formula & space group & system & theory & remark & result \\
\hline
Ge/In0.375Al0.5Ga0.125As0.25P0.75 on Si0.875Sn0.125(001) & - & - & ML-HSE06 + spin-orbit coupling & this method failed a lab check & valence band offset ΔE$_v$ (positive if lower in In$_{0.375}$Al$_{0.5}$Ga$_{0.125}$As$_{0.25}$P$_{0.75}$) 1.1 eV \\
film of face-centered cubic Au(111) on tetragonal ZnSiAs$_2$(100) & - & - & ML-r2SCAN+rVV10 with HSE06 band edges & this method failed a lab check & barrier height Φ$_{Bn}$ 1.2 eV \\
melt-quenched amorphous Te-As-Si (35 at.% As and 9 at.% Si, balance Te) & - & - & ML-HSE06 hybrid DFT & a learned potential made the glass & estimated E$_g$ excluding tail states 1.5 eV \\
Ba3AgTa3 & C2/m & - & ML-r2SCAN meta-GGA & - & estimated band-gap energy 0.0 eV \\
a-Mo-Zr-B-P (23 at.% Zr, 19 at.% B and 16 at.% P, balance Mo) & - & - & ML-r2SCAN meta-GGA & a learned potential made the glass; the modulus is about 15% above a fully relaxed glass's & modulus of elasticity 180 GPa \\
titanium lead oxide (TiPb$_2$O$_6$) & P4$_2$/mnm & - & ML-TASK & - & estimated band-gap energy 1.4 eV \\
ML WSe$_2$/Pt(111) & - & - & ML-r2SCAN+rVV10 with HSE06 band edges & this method failed a lab check & barrier height Φ$_{Bn}$ 1.2 eV \\
film of hexagonal Ti$_2$InN(0001) on rhombohedral Te$_4$O$_9$(0001) & - & - & ML-r2SCAN+rVV10 with HSE06 band edges & this method failed a lab check & barrier height Φ$_{Bn}$ 0.5 eV \\
NbCu3Pb10 & I4/m & (150) surface & ML-r2SCAN meta-GGA & - & specific surface energy 0.4 J/m2 \\
tin aluminum sulfide (Sn$_2$Al$_2$S$_6$) & P2$_1$ & vacancy on the S sublattice & ML-r2SCAN+rVV10 with HSE06 band edges & further charges may be stable & transition level ε(0/1+) measured from the VBM 0.5 eV \\
V3Cr3Sc2 & Ia-3d & - & ML-r2SCAN, quasi-harmonic to first order & - & direction-averaged linear expansion coefficient α$_L$(300 K) computed with the r2SCAN functional 12 ×10⁻⁶ K⁻¹ \\
m-Nb$_{12}$O$_{29}$ & - & - & ML-r2SCAN meta-GGA & - & estimated band-gap energy 0.0 eV \\
Sc4RuTe2S & P2/m & - & ML-r2SCAN+rVV10 & - & estimated band-gap energy 0.0 eV \\
sodium cadmium oxide (Na$_2$CdO$_2$) & I4/mmm & - & ML-r2SCAN meta-GGA & - & estimated band-gap energy 1.4 eV \\
silver gallium selenide (AgGaSe$_2$) & I$\bar{4}$2d & Se-site Br & ML-r2SCAN with HSE06 band edges & further charges may be stable & transition level ε(1-/0) measured from the VBM 1.5 eV \\
Fm-3m ScSb(100) on F-43m AlSb(110) & - & - & ML-r2SCAN+rVV10 with HSE06 band edges & this method failed a lab check & barrier height Φ$_{Bn}$ 1.0 eV \\